melt-quenched amorphous Ge-Zr-O (cation ratio Ge:Zr = 80:20)
functional: ML-r²SCAN+rVV10
remark: a learned potential made the glass
average coordination number of the cations: 4.48

amorphous Sb62Mg18Bi10Ti10 oxide
functional: ML-r²SCAN+rVV10
remark: a learned potential made the glass
average coordination number of the cations: 5.36

melt-quenched amorphous tantalum aluminum germanium oxide (Al/(Ta+Al+Ge) = 0.33, Ge/(Ta+Al+Ge) = 0.12)
functional: ML-r²SCAN+rVV10
remark: a learned potential made the glass
average coordination number of the cations: 5.07

melt-quenched amorphous titanium bismuth zirconium oxide (Bi/(Ti+Bi+Zr) = 0.11, Zr/(Ti+Bi+Zr) = 0.03)
functional: ML-r²SCAN+rVV10
remark: a learned potential made the glass
average coordination number of the cations: 5.79